Values estimated by a neural network for possibly hypothetical materials

When the BaSr₃Si₄O₁₂(100) surface in No. 5 is calculated with ML-r²SCAN, the ionization energy is 6.06 eV.